Estimated by a model fitted to DFT

formula, functional, remark, interfacial work of separation [J m⁻²]
orthorhombic FeB (001)/α-W (100), surrogate r2SCAN+rVV10, -, 4.58
bcc V (100)/cubic InP (100), surrogate r2SCAN+rVV10, this method failed a lab check: work of separation, 3.63
L12 VRh3 (111)/tetragonal RbAlF4 (100), surrogate r2SCAN+rVV10, this method failed a lab check: work of separation, 0.51
Imm2 Cu2SnTe3(101) on P-3m1 CaMg2As2(0001), surrogate r2SCAN+rVV10, this method failed a lab check: work of separation, 0.94
hcp Os (10-11)/L12 NbIr3 (111), surrogate r2SCAN+rVV10, -, 6.24
Pm-3m MgAu(111) on Pm-3m SrTl(110), surrogate r2SCAN+rVV10, -, 1.72
orthorhombic V2C (110)/cubic TmMg (100), surrogate r2SCAN+rVV10, -, 3.54
fcc Pd (111)/tetragonal RbAgO (101), surrogate r2SCAN+rVV10, this method failed a lab check: work of separation, 0.95